Predictions of a model fitted to DFT for known or invented materials (not first-principles results)

ML-r²SCAN gives the Sb impurity in Cu at T = 450 K a ΔG_seg (bulk → GB) of -0.75 eV.